# Properties predicted by machine learning

According to ML-r2SCAN meta-GGA, La7InNb24O72 in P1 has an energy of formation of -3.06 eV per atom.
According to ML-r2SCAN+U, BaBiFe7LaO13 in P2_1, no. 4 has a mean electron mass of 13.5 electron masses.
According to ML-r2SCAN with HSE06's shift, amorphous Ta63Si21Zr9Al7 oxide (remark: a learned potential made the glass; this method failed a lab check) has an estimated Tauc gap of 4.87 eV.
According to ML-r2SCAN meta-GGA, the (011) facet of Ag2F5Y in Pnma, no. 62 has a surface energy of 0.51 J/m².
According to an ML model of a learned potential, amorphous Ge9Si8Se83 has a density of 3.78 g/cm³.
At the ML-r2SCAN+rVV10 level, the N-terminated tungsten carbide-structured TaN (10−12)/Rh (111) interface (remark: this method failed a lab check) shows a work of separation of 2.77 J/m².
According to ML-r2SCAN+rVV10, CsHf2SeTe3 in R-3m, no. 166 has a plasma frequency of 2.43 eV.
According to ML-r2SCAN meta-GGA, BaS7Te2 in I4_1/amd, no. 141 has an electronic permittivity of 6.23.
At the ML-r2SCAN meta-GGA level, non-crystalline SiO2/WO3/In2O3-doped SnO2 (10.4 mol% SiO2, 5.2 mol% WO3 and 4.2 mol% In2O3) (remark: a learned potential made the glass) shows a static dielectric constant of 13.8.
At the ML-r2SCAN meta-GGA level, Sr6Pt11Sn12 in Ibam shows a bulk modulus of 92 GPa.
According to ML-DFT (PBEsol), Mn5Si3 in Cm, no. 8 has an energy of formation of -0.35 eV per atom.
At the ML-r2SCAN meta-GGA level, Ba4FeO8Ta in P2_1, no. 4 shows a mean electron mass of 8.9 electron masses.
According to ML-r2SCAN meta-GGA, AlNbO4 in P43212 (temperature: 300) has a mean lattice thermal conductivity with one isotope of each element at 300 K by the Boltzmann equation in r2SCAN of 6.1 W/(m K).
At the ML-r2SCAN meta-GGA level, amorphous SiO2/HfO2 with an oxide layer of 75% Y and 25% Gd (remark: a learned potential made the glass; this method failed a lab check; the HfO2 is largely crystalline) shows a threshold shift of -0.410 V.
According to ML-r2SCAN+rVV10, BaCrLaS2Se3 in R-3m, no. 166 has an energy of formation of -1.61 eV per atom.
According to ML-r2SCAN meta-GGA, Al4Ga2O9 in Pbam, no. 55 (for T = 300 K) has an isotopically pure lattice thermal conductivity of 16.8 W/(m K).
According to ML-r2SCAN meta-GGA, non-crystalline SiO2-MgO-TiO2 (molar ratio 60:34:6) (remark: a learned potential made the glass) has an estimated gap with tail states of 3.29 eV.
According to an ML model of a dielectric-dependent hybrid+SOC, the SrxPb1−xGeO3 (x = 0.5)–KxNa1−xTaO3 (x = 0.5) heterointerface (substrate: SrTiO3(001)) (remark: this method failed a lab check) has a hole barrier from the first layer into the second of 1.02 eV.
At the ML-r2SCAN meta-GGA level, the (110) facet of α-gadolinium molybdate shows a surface energy of 0.60 J/m².
According to ML-r2SCAN+rVV10 with HSE06 band edges, a film of trigonal BiPO4 (0001) on orthorhombic LaInO3 (110), coincidence cell 2 has a valence offset (film less substrate) of -0.44 eV.
According to ML-r2SCAN meta-GGA, Si (001) with an OsO2 overlayer has an interface energy of -3.89 J/m².
At the ML-r2SCAN+rVV10 level, amorphous Al50Si28Ta22 oxynitride with 50% N (remark: a learned potential made the glass) shows a Young's modulus of 169 GPa.
According to ML-r2SCAN with HSE06 band edges, the Si vacancy (VSi) in ordered Sn0.9375Si0.0625S2 in R-3m, no. 166 (remark: further charges may be stable) has a transition level above valence band (+1/0) of 0.87 eV.
According to ML-r2SCAN+D3, non-crystalline Te41Si36Ge14Se9 (remark: a learned potential made the glass) has a formation energy of 0.00 eV/atom.